Properties predicted by machine learning for real and hypothetical materials (not first-principles results)

ScPS4 (space group Pnna), interstitial Pt, in the growth that favours it most by ML-r2SCAN+rVV10 with HSE06 band edges (remark: further charges may be stable) → formation energy for EF in the middle of the band gap 1.71 eV
HfS₂ (space group No. 62), Nb substituting for Hf (NbHf) by an ML model of the study of a defect (r2SCAN, against HSE06's band edges, with one trapped carrier's self-interaction removed) (remark: further charges may be stable) → defect formation energy at mid-gap under the most favorable growth conditions 0.67 eV
Bi₂PbO₄ (space group No. 3), Bi on the Pb site (BiPb), in the growth that favours it most by ML-r2SCAN with HSE06 band edges (remark: further charges may be stable) → formation energy for EF in the middle of the band gap -0.50 eV
BiMg₂KTe (space group No. 62), H in an interstitial position (Hᵢ) by an ML model of the study of a defect (r2SCAN, against HSE06's band edges) (remark: further charges may be stable) → defect formation energy at mid-gap under the most favorable growth conditions 1.31 eV